Estimated by a model fitted to DFT

Calculations on P63/mmc NiSb(10-10) on Pnma ZrPtGe(101) with ML-r2SCAN+rVV10 yield a work per unit area to separate the interface into two free surfaces of 2.38 J m-2. With ML-r2SCAN+rVV10, we obtain for Pm-3m ScPt3(111) on F-43m GaAs(110) (remark: this method failed a lab check: work of separation) a work per unit area to separate the interface into two free surfaces of 2.13 J m-2. With ML-r2SCAN+rVV10, we obtain for Pnnm NiSb2(101) on Pmmn RuB2(001) a work per unit area to separate the interface into two free surfaces of 2.48 J m-2. With ML-r2SCAN+rVV10, we obtain for Zn (0001) [P63/mmc]/RbCaF3 (100) [Pm-3m] (remark: this method failed a lab check: work of separation) a work per unit area to separate the interface into two free surfaces of 0.44 J m-2. With ML-r2SCAN+rVV10, we obtain for NdCd (110) [Pm-3m]/InI (001) [Cmcm] (remark: this method failed a lab check: work of separation) a work per unit area to separate the interface into two free surfaces of 1.13 J m-2. With ML-r2SCAN+rVV10, we obtain for P63/mmc Ti2GaC(0001) on Pmmn RuB2(100) a work per unit area to separate the interface into two free surfaces of 4.86 J m-2. Calculations on Zr3AlN (001) [Cmcm]/CaPdF6 (01-12) [R-3] with ML-r2SCAN+rVV10 (remark: this method failed a lab check: work of separation) yield a work per unit area to separate the interface into two free surfaces of 6.85 J m-2. Calculations on Ta2B (001) [I4/mcm]/V3B2 (100) [P4/mbm] with ML-r2SCAN+rVV10 yield a work per unit area to separate the interface into two free surfaces of 5.9 J m-2. With ML-r2SCAN+rVV10, we obtain for Ta2C (0001) [P-3m1]/GdAlO3 (110) [Pnma] (remark: this method failed a lab check: work of separation) a work per unit area to separate the interface into two free surfaces of 2.12 J m-2. Calculations on the IrSi (011)/In (101) interface with ML-r2SCAN+rVV10 (remark: this method has passed no lab check, and failed one on pairs that react) yield a reversible work per unit area to separate the interface into two free surfaces of 1.87 J m-2. With ML-r2SCAN+rVV10, we obtain for P-62m TaN(10-10) on Fm-3m Pt(111) a work per unit area to separate the interface into two free surfaces of 4.56 J m-2. Calculations on Zr5Si3 (10-10) [P63/mcm]/CoAsS (100) [Pca21] with ML-r2SCAN+rVV10 (remark: this method failed a lab check: work of separation) yield a work per unit area to separate the interface into two free surfaces of 3 J m-2. Calculations on ZnTe (110) [F-43m]/CsS (101) [Immm] with ML-r2SCAN+rVV10 yield a work per unit area to separate the interface into two free surfaces of 0.4 J m-2. Calculations on YSi2 (10-10) [P6/mmm]/Th2N2Te (103) [I4/mmm] with ML-r2SCAN+rVV10 (remark: this method failed a lab check: work of separation) yield a work per unit area to separate the interface into two free surfaces of 1.08 J m-2. With ML-r2SCAN+rVV10, we obtain for Ag (111) [Fm-3m]/TiGe2 (111) [Fddd] a work per unit area to separate the interface into two free surfaces of 1.5 J m-2. With ML-r2SCAN+rVV10, we obtain for PdSi (011) [Pnma]/VN (100) [Fm-3m] a work per unit area to separate the interface into two free surfaces of 1.69 J m-2. With ML-r2SCAN+rVV10, we obtain for Pm-3m HfIr3(100) on P63/mmc TlInS2(10-12) (remark: this method failed a lab check: work of separation) a work per unit area to separate the interface into two free surfaces of 2.5 J m-2. Calculations on InP (111)B [F-43m]/CuI (10-10) [P63mc] with ML-r2SCAN+rVV10 yield a work per unit area to separate the interface into two free surfaces of 0.53 J m-2. With ML-r2SCAN+rVV10, we obtain for Cu3Ge (001) [Pmmn]/Mo2GaC (0001) [P63/mmc] a work per unit area to separate the interface into two free surfaces of 4.06 J m-2. With ML-r2SCAN+rVV10, we obtain for Pnma ZrPtGe(101) on Im-3m Fe(110) a work per unit area to separate the interface into two free surfaces of 3.65 J m-2. Calculations on the polar orthorhombic hafnia-type HfO2 (100)/Ta (110) interface with ML-r2SCAN+rVV10 (remark: this method failed a lab check: a work of adhesion's change between two substrates) yield a reversible work per unit area to separate the interface into two free surfaces of 2.53 J m-2. Calculations on SiO2 (100) [P41212]/BaSnF6 (01-12) [R-3] with ML-r2SCAN+rVV10 yield a work per unit area to separate the interface into two free surfaces of 1.83 J m-2. With ML-r2SCAN+rVV10, we obtain for Hf2Si (101) [I4/mcm]/Ba2HfS4 (110) [I4/mmm] (remark: this method failed a lab check: work of separation) a work per unit area to separate the interface into two free surfaces of 1.62 J m-2. With ML-r2SCAN+rVV10, we obtain for W (100) [Pm-3n]/Nb3Se4 (11-20) [P63/m] a work per unit area to separate the interface into two free surfaces of 2.25 J m-2. With ML-r2SCAN+rVV10, we obtain for Tl (10-11) [P63/mmc]/TlBiTe2 (01-12) [R-3m] (remark: this method failed a lab check: work of separation) a work per unit area to separate the interface into two free surfaces of 0.63 J m-2. Calculations on TbZn (100) [Pm-3m]/TaSi2 (0001) [P6422] with ML-r2SCAN+rVV10 yield a work per unit area to separate the interface into two free surfaces of 3.45 J m-2. Calculations on R3m InSe(0001) on R-3m B(11-20) with ML-r2SCAN+rVV10 yield a work per unit area to separate the interface into two free surfaces of 1.34 J m-2. Calculations on Mo2B (001) [I4/mcm]/NaLuS2 (10-14) [R-3m] with ML-r2SCAN+rVV10 (remark: this method failed a lab check: work of separation) yield a work per unit area to separate the interface into two free surfaces of 1.51 J m-2. Calculations on the LaAlO3 (10−14)/Ga (010) interface with ML-r2SCAN+rVV10 (remark: this method failed a lab check: a work of adhesion's change between two substrates) yield a reversible work per unit area to separate the interface into two free surfaces of 1.11 J m-2. Calculations on BaPd (010) [Cmcm]/CuAu (110) [P4/mmm] with ML-r2SCAN+rVV10 yield a work per unit area to separate the interface into two free surfaces of 1.57 J m-2. Calculations on P63/mmc Re(10-10) on P6/mmm CoSn(0001) with ML-r2SCAN+rVV10 yield a work per unit area to separate the interface into two free surfaces of 5.27 J m-2. Calculations on ThNiSn (110) [F-43m]/BaH2 (011) [Pnma] with ML-r2SCAN+rVV10 yield a work per unit area to separate the interface into two free surfaces of 1.67 J m-2.